Estimates for ideal, clean interfaces

Within ML-estimated r2SCAN+rVV10, the interface between Ba(110) and Al-terminated Ti3AlC2(0001) (312 MAX structure) (remark: this method has passed no lab check, and failed one on pairs that react) is found to have an interfacial cleavage energy of 1.6 J/m2.

Sr2NBr(0001) on a ThO2(111) substrate was studied in ML-estimated r2SCAN+rVV10, where its work of separation (WoS) equals 0.34 J/m2.

the interface between Pd(001) and Ta-terminated Ta2N(0001) (ε-Fe2N structure) was studied in ML-estimated r2SCAN+rVV10 (remark: this method has passed no lab check, and failed one on pairs that react), where its interfacial cleavage energy equals 5.96 J/m2.

Within ML-estimated r2SCAN+rVV10, InSb(100) on a ScPdSb(100) substrate is found to have a work of separation (WoS) of 1.75 J/m2.